Predictions of a model fitted to DFT for real and hypothetical materials (not simulated directly).

[ML-r2SCAN meta-GGA] Zn5PdAg2 [I4/mmm]: shear modulus = 31.5 GPa
[ML-r2SCAN with hybrid band edges] amorphous Ti0.8La0.2O1.63N0.18 on GaN (remark: a learned potential made the glass; this method failed a lab check): electron barrier = 0.64 eV
[ML-r2SCAN+U] MnCo5MgO12 [P1] (remark: without LO-TO splitting): highest zone-center phonon = 684 cm-1
[ML-r2SCAN, from the Fermi surface] Pt12Th3CaBa2 [P-6m2]: mean plasma frequency = 2.79 eV
[ML-r2SCAN meta-GGA] LaP5 [P21/m], (010) surface, from the bulk band edges: ionization potential = 4.38 eV
[ML-r2SCAN+rVV10] CaS(100) on top of Ca3WO6(001) (remark: this method failed a lab check): work of separation = 1.36 J/m²
[ML-r2SCAN, quasi-harmonic to first order] Y2SbAsSe3O3 [Pna21]: mean linear thermal expansion at 300 K by r2SCAN = 11.6 10⁻⁶/K
[ML-r2SCAN+rVV10 with HSE06 band edges] Ag3AsS3(11-20)/YNiBi(110): valence offset (film less substrate) = -0.88 eV
[ML-r2SCAN meta-GGA] Rb2LiAlH6 [R-3m]: hole mass = 1.24 m_e
[ML-r2SCAN, from the Fermi surface] CrFePd14 [P4/mmm]: mean plasma frequency = 4.84 eV
[ML-DFT (PBEsol)] DyCu2Al2 [I4/mmm]: formation energy = -0.43 eV/atom
[ML-r2SCAN meta-GGA] MgCe2Ge2 [P4/mbm] (remark: without LO-TO splitting): highest zone-center phonon = 242 cm-1